Machine-learning estimates, not calculations

Within ML-predicted r2SCAN+rVV10, cubic Mo3Ga(110) grown on rhombohedral CaMgC2O6(10-11) (remark: this method failed a lab check: work of separation) is found to have a work of separation of 0.9 J/m².
Im-3m Li(110) on Pm-3m YAg(100) was studied in ML-predicted r2SCAN+rVV10, where its work of separation equals 1.6 J/m².
Within ML-predicted r2SCAN+rVV10, cubic ScB12(110) grown on tetragonal Hf5Te4(100) is found to have a work of separation of 1.5 J/m².
Within ML-predicted r2SCAN+rVV10, marcasite-type NiSb2(010) grown on rhombohedral Ga2O3(01-12) (remark: this method failed a lab check: work of separation) is found to have a work of separation of 0.7 J/m².
hexagonal NbN(10-12) grown on orthorhombic AuSn4(001) was studied in ML-predicted r2SCAN+rVV10, where its work of separation equals 2.9 J/m².
Within ML-predicted r2SCAN+rVV10, tetragonal NbP(103) grown on cubic BaO(100) (remark: this method failed a lab check: work of separation) is found to have a work of separation of 0.9 J/m².
Within ML-predicted r2SCAN+rVV10, orthorhombic PtSi(100) grown on orthorhombic Pt2Ge3(100) is found to have a work of separation of 2.9 J/m².
the Rh(001)/N-terminated ε-Fe2N-type Ta2N(11−21) interface was studied in ML-predicted r2SCAN+rVV10 (remark: this method has passed no lab check, and failed one on pairs that react), where its work of separation equals 3.8 J/m².
Cmcm TiSi2(010) on C2/c Ta6S(100) was studied in ML-predicted r2SCAN+rVV10, where its work of separation equals 3.9 J/m².
Within ML-predicted r2SCAN+rVV10, cubic ZrMo2(111) grown on 4H SiC(0001)A (remark: this method failed a lab check: work of separation) is found to have a work of separation of 5.4 J/m².
Within ML-predicted r2SCAN+rVV10, trigonal TiTe2(0001) grown on tetragonal HgCdTe2(112) [zincblende (110)] (remark: this method failed a lab check: work of separation) is found to have a work of separation of 0.2 J/m².
Within ML-predicted r2SCAN+rVV10, hexagonal Ti(0001) grown on hexagonal Dy(10-10) is found to have a work of separation of 2.8 J/m².